Properties predicted by machine learning for materials that may not exist (not simulated directly).

Calculations on Ba2Sb2O7 in Fd-3m (for T = 300 K) with ML-r²SCAN yield a percentage contribution of four-phonon processes to the scattering of heat-carrying phonons of 6.9.
Calculations on a-TaZrHfSrOx (Ta:Zr:Hf:Sr = 34:28:20:18) with ML-r²SCAN+rVV10 (remark: a learned potential made the glass) yield a mean cationic coordination number ⟨CN⟩ of 6.35.
With ML-r²SCAN+rVV10, we obtain for Rb4SrU3S12 in P4mm (for T = 300 K) a phonon thermal conductivity (κph) of 0.83 W m⁻¹ K⁻¹.
Calculations on C8H16CuN8Ru in P-1 with ML-r²SCAN+rVV10 yield a predicted dE_g^dir/d ln V of 0.13 eV.
With ML-r²SCAN, we obtain for Er2Pt2O7 in Fd-3m a largest frequency gap in the phonon band structure of 72 cm^-1.
With ML-r²SCAN, we obtain for Ca2PdH4 in I4/mmm (for T = 300 K) a polycrystalline lattice thermal conductivity (100 nm grain size) of 3.74 W m⁻¹ K⁻¹.
Calculations on SrBi2Y2O7 in P42/mnm with ML-HSE yield a crystal density of 6.63 g/cm³.
Calculations on Cs3AcEuRhF13 in P212121 with ML-r²SCAN yield an electronic band gap at the r2SCAN level without SOC of 0.56 eV.